Estimates, from a fitted model

For each compound: ML-estimated work function [eV]; ML-estimated thermal conductivity λ [W/(m K)]; ML-estimated formation enthalpy [eV atom⁻¹]
Sb₂SiTe₄: 4.98 0.74 -0.16
BiTeH₀.₀₅Br₀.₉₅: 5.28 0.63 -0.41
Fe₂PbSe₂O (Pmmn): 4.37 1.55 -0.70
CsNi₂As₂: 1.29 10.8 -0.46
iron monocarbide (FeC): 4.69 26.4 0.08
PbGeS₂: 4.67 0.84 -0.47
Fe₃O: 4.11 9.9 -0.54
HoGa6: 4.05 22.4 -0.33
La₀.₆Ca₀.₄B₆: 2.71 45.7 -0.47
LuFeS₃: 4.68 1.94 -1.41
SrGd₂Se₄: 4.04 1.33 -2.18
As₀.₉₈₈Sb₀.₀₁₂: 4.72 12.3 0.00
La₀.₇₂Sr₀.₂₈B₆: 2.50 59 -0.49
AlB₃N₄: 5.28 41.5 -1.33
Sm2.1Mg0.9Si2: 3.35 8.3 -0.74
TiB₃ (Pm3̄m): 4.82 71 -0.74
Mn0.7Pd0.3: 4.23 19.2 -0.26
GeAu₂: 4.80 19.2 0.00
CrPSe₄ (C2/m): 4.93 3.32 -0.40
CuBi(AsSe₃)₂ (P3̄1c): 5.30 0.91 -0.19
Nb₁.₆Fe₀.₄As: 4.21 6.3 -0.57
AgB0.27Sb0.73Te2: 4.93 0.409 -0.08
Ga₂Pt₂Se₅: 5.44 3.89 -0.58
BaCuPF: 3.57 2.01 -1.94
bismuth selenochloride (BiSeCl) (P3m1): 5.31 1.05 -0.65
Sr(CrTe2)2: 4.55 1.44 -0.79
PbBi₀.₃Sb₁.₇Te₄: 5.06 0.86 -0.20
Pr₂Co₁₂As₇: 4.10 2.03 -0.50
BaCoBi: 2.69 1.44 -0.46
V₂SiS₄: 5.11 2.71 -1.02
Nb₀.₉₈₅S₁.₈Se₀.₂: 6.01 4.51 -1.18
fluorine (F): 6.54 2.33 -0.22